These calculated values have been blurred a little, so none is exact.

System: a nearest-neighbor V_Mg–Sc_Mg pair in periclase (MgO); functional: approximate r²SCAN; association energy (> 0 is attractive) for Sc_Mg^+ + V_Mg^+ -> (Sc_Mg–V_Mg)^2+: 0.12 eV.
Next is S_Ge or S_Si at the Si0.5Ge0.5/Si(001) interface (areal density 1.69 × 10¹⁴ cm⁻²) (remark: the alloy is an ordered stand-in), where approximate r²SCAN puts the impurity energy at the interface relative to the Si interior at about 0.01 eV.
If you need the impurity segregation energy from the bulk for Se in a void of the film (site 3, with 2 Hf and 5 Si as neighbours) at a contact of amorphous Hf0.50Si0.50 on Si, sample 4, approximate r2SCAN (VASP, relaxed) gives -0.55 eV.
The entry for P21/c La2Si2O7(011) on P4/nmm SnO(001) records the approximate r2SCAN+rVV10 with HSE06 band edges Ev(La2Si2O7) - Ev(SnO) as -1.32 eV.
